{"formula": "Al8GePt2Au5", "sg": "Cmmm", "xc": "ML-r2SCAN meta-GGA", "E_f [eV atom⁻¹]": -0.55}
{"formula": "Nb10V5C12", "sg": "P2/m", "xc": "ML-r2SCAN meta-GGA", "E_f [eV atom⁻¹]": -0.65}
{"formula": "NaW6Se8", "sg": "R-3", "xc": "ML-r2SCAN meta-GGA", "E_f [eV atom⁻¹]": -0.51}
{"formula": "BaMg3ZnTe5", "sg": "P213", "xc": "ML-r2SCAN+rVV10", "E_f [eV atom⁻¹]": -1.09}
{"formula": "LaRuPdSi2", "sg": "P4/nmm", "xc": "ML-r2SCAN meta-GGA", "E_f [eV atom⁻¹]": -0.94}
{"formula": "NaHoPd6O8", "sg": "Pm-3", "xc": "ML-r2SCAN+rVV10", "E_f [eV atom⁻¹]": -1.27}
{"formula": "SiGa4Bi3", "sg": "I4/mcm", "xc": "ML-r2SCAN+rVV10", "E_f [eV atom⁻¹]": 0.15}
{"formula": "TiFeOsSi", "sg": "F-43m", "xc": "ML-SCAN", "E_f [eV atom⁻¹]": -0.63}